Neural-network predictions for real and hypothetical materials.

GaSb/In0.875Ga0.125As0.875Sb0.125 on GaSb(001) / ML-HSE06 with spin–orbit coupling (remark: this method failed a lab check) / hole barrier from the first layer into the second: 0.43 eV
MgTe/Cd₀.₈₇₅Mg₀.₁₂₅Se₀.₁₈₇₅Te₀.₈₁₂₅ heterojunction on CdTe(110) / ML-HSE06 with spin–orbit coupling (remark: this method failed a lab check) / hole barrier from the first layer into the second: -0.52 eV
Zn0.4375Cd0.5625Se/In0.1875Al0.0625Ga0.75As0.5Sb0.5 on In0.375Al0.625As(001) / ML-HSE06 with spin–orbit coupling (remark: this method failed a lab check) / hole barrier from the first layer into the second: -1.32 eV
Si₁₋ₓGeₓ (x = 0.3125)/Si₁₋ₓGeₓ (x = 0.1875) heterojunction on Ge(110) / ML-HSE06 with spin–orbit coupling (remark: this method failed a lab check) / hole barrier from the first layer into the second: 0.07 eV
GaAs₁₋ₓSbₓ (x = 0.75)/Al₀.₄₃₇₅Ga₀.₅₆₂₅As₀.₁₂₅Sb₀.₈₇₅ heterojunction on InP(001) / ML-HSE06 with spin–orbit coupling (remark: this method failed a lab check) / hole barrier from the first layer into the second: 0.08 eV
InₓGa₁₋ₓP (x = 0.4375)/Ge heterojunction on InP(001) / ML-HSE06 with spin–orbit coupling (remark: this method failed a lab check) / hole barrier from the first layer into the second: -0.85 eV
Zn₀.₃₇₅Cd₀.₃₇₅Mg₀.₂₅Se/In₀.₅Al₀.₃₁₂₅Ga₀.₁₈₇₅As heterojunction on InAs₀.₂₅P₀.₇₅(110) / ML-HSE06 with spin–orbit coupling (remark: this method failed a lab check) / hole barrier from the first layer into the second: -0.99 eV
In₀.₁₈₇₅Al₀.₂₅Ga₀.₅₆₂₅As/In₀.₃₇₅Ga₀.₆₂₅As₀.₃₇₅P₀.₆₂₅ heterojunction on GaAs(001) / ML-HSE06 with spin–orbit coupling (remark: this method failed a lab check) / hole barrier from the first layer into the second: 0.17 eV
In₀.₁₂₅Al₀.₀₆₂₅Ga₀.₈₁₂₅As₀.₇₅Sb₀.₂₅/InP₁₋ₓSbₓ (x = 0.375) heterojunction on GaSb(110) / ML-HSE06 with spin–orbit coupling (remark: this method failed a lab check) / hole barrier from the first layer into the second: 0.18 eV
ZnₓCd₁₋ₓSe (x = 0.3125)/AlSb heterojunction on InAs₀.₈₁₂₅P₀.₁₈₇₅(110) / ML-HSE06 with spin–orbit coupling (remark: this method failed a lab check) / hole barrier from the first layer into the second: -1.31 eV
GaAs/GaAs0.5625P0.4375 on InP(001) / ML-HSE06 with spin–orbit coupling (remark: this method failed a lab check) / hole barrier from the first layer into the second: 0.08 eV
ZnₓCd₁₋ₓSe (x = 0.375)/InAs₁₋ₓPₓ (x = 0.5625) heterojunction on InP(001) / ML-HSE06 with spin–orbit coupling (remark: this method failed a lab check) / hole barrier from the first layer into the second: -0.61 eV
GaAs₁₋ₓSbₓ (x = 0.8125)/In₀.₁₈₇₅Al₀.₃₁₂₅Ga₀.₅Sb heterojunction on AlSb(001) / ML-HSE06 with spin–orbit coupling (remark: this method failed a lab check) / hole barrier from the first layer into the second: 0.13 eV
InₓAl₁₋ₓP (x = 0.625)/Ge heterojunction on GaAs₀.₅Sb₀.₅(001) / ML-HSE06 with spin–orbit coupling (remark: this method failed a lab check) / hole barrier from the first layer into the second: -1.15 eV
GaAs₁₋ₓSbₓ (x = 0.8125)/InAs heterojunction on Al₀.₈₁₂₅Ga₀.₁₈₇₅As(001) / ML-HSE06 with spin–orbit coupling (remark: this method failed a lab check) / hole barrier from the first layer into the second: 0.62 eV
Al0.6875Ga0.3125As0.375Sb0.625/In0.0625Al0.5625Ga0.375As0.4375Sb0.5625 on InP(001) / ML-HSE06 with spin–orbit coupling (remark: this method failed a lab check) / hole barrier from the first layer into the second: 0.01 eV
InAs/GaAs₁₋ₓSbₓ (x = 0.6875) heterojunction on InP(110) / ML-HSE06 with spin–orbit coupling (remark: this method failed a lab check) / hole barrier from the first layer into the second: -0.39 eV
In₀.₃₇₅Ga₀.₆₂₅As₀.₈₁₂₅Sb₀.₁₈₇₅/Al₀.₉₃₇₅Ga₀.₀₆₂₅As₀.₆₂₅Sb₀.₃₇₅ heterojunction on InP(001) / ML-HSE06 with spin–orbit coupling (remark: this method failed a lab check) / hole barrier from the first layer into the second: 0.29 eV
In₀.₆₈₇₅Ga₀.₃₁₂₅As₀.₅₆₂₅Sb₀.₄₃₇₅/InₓAl₁₋ₓAs (x = 0.8125) heterojunction on GaSb(001) / ML-HSE06 with spin–orbit coupling (remark: this method failed a lab check) / hole barrier from the first layer into the second: 0.38 eV
Zn₀.₃₁₂₅Cd₀.₆₈₇₅Se₀.₈₇₅Te₀.₁₂₅/InAs heterojunction on GaSb(001) / ML-HSE06 with spin–orbit coupling (remark: this method failed a lab check) / hole barrier from the first layer into the second: -0.57 eV
InₓGa₁₋ₓAs (x = 0.875)/Al₀.₅Ga₀.₅As₀.₆₂₅Sb₀.₃₇₅ heterojunction on In₀.₅₆₂₅Al₀.₄₃₇₅P(001) / ML-HSE06 with spin–orbit coupling (remark: this method failed a lab check) / hole barrier from the first layer into the second: -0.01 eV
In₀.₂₅Al₀.₇₅As₀.₃₇₅P₀.₆₂₅/Ge₁₋ₓSnₓ (x = 0.125) heterojunction on GaAs(001) / ML-HSE06 with spin–orbit coupling (remark: this method failed a lab check) / hole barrier from the first layer into the second: -1.52 eV
GaAs₀.₀₆₂₅P₀.₈₁₂₅Sb₀.₁₂₅/AlₓGa₁₋ₓAs (x = 0.375) heterojunction on GaAs(001) / ML-HSE06 with spin–orbit coupling (remark: this method failed a lab check) / hole barrier from the first layer into the second: 0.17 eV
GaAs0.5625P0.3125Sb0.125/Zn0.3125Mg0.6875S0.5Se0.5 on GaAs(110) / ML-HSE06 with spin–orbit coupling (remark: this method failed a lab check) / hole barrier from the first layer into the second: 1.95 eV